These calculated values have been blurred a little, so none is exact.

Going by approximate r2SCAN+rVV10 with HSE06 band edges, the conduction offset (film less substrate) for tetragonal hafnium oxide (101) on trigonal Ge2As2Te5 (0001) should be 2.99 eV.
Note on tetragonal thorium oxysulfide (001) on orthorhombic calcium titanate (010): conduction offset (film less substrate) with approximate r2SCAN+rVV10 with HSE06 band edges is -2.32 eV.
The short answer is that the approximate r2SCAN+rVV10 with HSE06 band edges conduction offset (film less substrate) for cubic zinc sulfide (111)A on trigonal erbium oxyselenide (0001) (remark: 4f levels left out) is -0.40 eV.
The approximate r2SCAN+rVV10 with HSE06 band edges number for the conduction offset (film less substrate) of wurtzite-derived Zn2PN3 (100) on CsCl-type thallium chloride (110) is about 2.28 eV.
